Machine-learning estimates for possibly hypothetical materials (not first-principles results):

[ML-PBE0] rhombohedral Mg8Sc15AlO32 (magnesium scandium aluminum oxide) (space group R-3m): low-frequency dielectric constant = 12.7